monoclinic La8Co3Zn2 (space group P2/m, monoclinic) was studied in ML-DFT-r2SCAN, where its predicted band gap equals 0.00 eV. TiSiGe2SbP (space group P4/nmm) was studied in ML-DFT-r2SCAN, where its predicted band gap equals 0.00 eV.